crystal  symmetry  system  theory  remark  result
InₓGa₁₋ₓP (x = 0.5625)/Ge heterojunction, strained to Si (001)  -  -  ML-HSE06 + spin-orbit coupling  this method failed a lab check  VBO (In₀.₅₆₂₅Ga₀.₄₃₇₅P − Ge) -0.97 eV
interface between crystalline MoTc and HfSiO₄, interfacial oxygen 7 nm⁻²  -  -  ML-r²SCAN  a learned potential made the glass; this method failed a lab check  effective metal work function 5.03 eV
LaH2 on F-terminated diamond(111)  -  -  ML-r²SCAN with HSE06 band edges  this method failed a lab check  n-SBH 0.32 eV
ZnO  P41212  (100) surface, from the bulk band edges  ML-HSE06  -  valence band maximum below the vacuum level 6.87 eV